Surrogate-model predictions

We ran surrogate r²SCAN+rVV10 on the YAg (110)/HfSe₃ (10-1) interface (remark: this method failed a lab check: work of separation) and found that its W_sep is 2.78 J m-2.
We ran surrogate r²SCAN+rVV10 on the Na (100)/RbLuSe₂ (0001) interface (remark: this method failed a lab check: work of separation) and found that its W_sep is 0.47 J m-2.
When Cmcm NiB(010) on Fm-3m RbF(100) is calculated with surrogate r²SCAN+rVV10 (remark: this method failed a lab check: work of separation), the W_sep is 0.36 J m-2.
When the SrAgP (10-12)/CaAl₄O₇ (100) interface is calculated with surrogate r²SCAN+rVV10, the W_sep is 1.06 J m-2.